Machine-learning estimates, not calculations

{"formula": "monoclinic ZrO2", "case": "Ta_Zr-N_i pair", "xc": "estimated HSE06", "remark": "shallow levels aren't counted", "0/-1 ionization level above the VBM [eV]": 3.3}
{"formula": "2H-WSe2", "sg": "P63/mmc", "case": "complex of a B atom occupying a W site and C in place of one Se atom", "xc": "ML-predicted HSE06", "remark": "shallow levels aren't counted", "transition level above valence band (0/-1) [eV]": 0.4}
{"formula": "2H-WS2", "sg": "P63/mmc", "case": "Ta-on-W substitution paired with substitutional Ti on the W site at nearest-neighbour distance", "xc": "surrogate HSE06", "remark": "shallow levels aren't counted", "-2/-3 charge-state transition energy above the VBM [eV]": 1.24}
{"formula": "4H-SiC", "case": "C atom at an interstitial site beside substitutional Sn on the C sublattice", "xc": "ML-predicted HSE06", "remark": "shallow levels aren't counted", "transition level above valence band (+1/0) [eV]": 1.75}
{"formula": "2H-MoS2", "case": "nitrogen interstitial beside silicon in place of one molybdenum atom", "xc": "ML-estimated HSE06", "remark": "shallow levels aren't counted", "0/-1 level relative to the VBM [eV]": 0.39}
{"formula": "silicon", "case": "Ag on Si's site next to interstitial Na", "xc": "estimated HSE06", "remark": "shallow levels aren't counted", "thermodynamic charge transition level (0/-1) from the valence band [eV]": 0.77}
{"formula": "β-Ga2O3", "case": "H interstitial in the first coordination shell of Mo substituting for Ga", "xc": "surrogate HSE06", "remark": "shallow levels aren't counted", "energy of the +3/+2 transition above the valence band top [eV]": 1.67}
{"formula": "wurtzite AlN", "sg": "P63mc", "case": "P_Al-V_N pair", "xc": "estimated HSE06", "remark": "shallow levels aren't counted", "ε(+2/+1) − E_V [eV]": 2.64}